Estimates, from a fitted model

For each compound: ML-estimated bandgap [eV]; ML-estimated Debye temperature [kelvin]; ML-estimated formation enthalpy [eV per atom]; ML-estimated volume per atom [Å³]
K3Bi0.92Sb1.08H9: 2.21, 210, -0.13, 18.28
Br2F2O3Pb: 3.01, 170, -0.75, 18.06
SrS0.95Se0.05O4: 7.47, 360, -2.47, 12.88
Mn3V2Si0.9Ge2.1O12: 2.11, 520, -2.34, 10.81
H4AuC2S1.8O0.2N3: 2.70, 190, 0.06, 13.55
As1 Br1 O4 Pb3: 2.99, 170, -1.25, 20.1
BN0.93S0.07: 5.45, 1000, -1.31, 9.25
Ga1 Ho1 Se3: 1.97, 220, -1.43, 25.4
Ag1 Ce1 Cs1 S3: 1.85, 190, -1.55, 28.1
K3Mg2H7: 4.70, 480, -0.35, 14.80
Mg0.97Zn0.03O: 7.52, 910, -3.09, 9.29
As4 H1 Nd1 O12 (P-1, #2): 4.79, 380, -1.82, 12.83
Fe2 K3 S2 Sb3 Se6: 1.09, 170, -0.70, 28.1
Br1 Na3 S1 (Pm-3m, #221): 3.48, 290, -1.47, 24.7
La1 Rb1 S4 Si1: 3.91, 230, -1.72, 26.5
Li0.5Ag0.5GaS2: 3.11, 300, -0.94, 20.6